Neural-network predictions for materials that may not exist (not first-principles results)

Within ML-r²SCAN+rVV10, MoSSe monolayer (Se side down) supported on Ti2CCl2 is found to have a work of adhesion W_adh for rigid separation of 0.3 J/m².
Within ML-r²SCAN+rVV10 with HSE06 band edges, Mo_i in MoTe2 (P6_3/mmc) (remark: further charges may be stable) is found to have a (0/-1) charge transition level above the VBM of 1.0 eV.